Task: estimate the ML-r2SCAN meta-GGA result for GaLuZnO$_4$ (space group Cmcm) (absolute temperature 300 K).
Answer: lattice contribution to thermal conductivity in the isotopically pure limit 13 W/(m·K)

Q: What does ML-r²SCAN+rVV10 give for CdBa$_3$Si$_2$Te$_8$ (space group P$\bar{4}$2m) (absolute temperature 300 K)?
A: The lattice contribution to thermal conductivity in the isotopically pure limit is 0.7 W/(m·K).

Q: What does ML-r2SCAN meta-GGA give for SrAl2N2 (space group R-3m)?
A: The average LTC at room temperature excluding isotope scattering, from r2SCAN Boltzmann transport calculations is 23 W/(m·K).

Q: What does ML-r²SCAN+rVV10 give for CdAg$_2$SiTe$_3$S (space group Cm) (absolute temperature 300 K)?
A: The lattice contribution to thermal conductivity in the isotopically pure limit is 0.6 W/(m·K).